Machine-learning estimates, not calculations

{"compound": "Tc(10-10) [P63/mmc]/Ba4As2O(110) [I4/mmm] interface", "method": "surrogate r²SCAN+rVV10", "remark": "this method failed a lab check: work of separation", "work of separation [J/m²]": 1.53}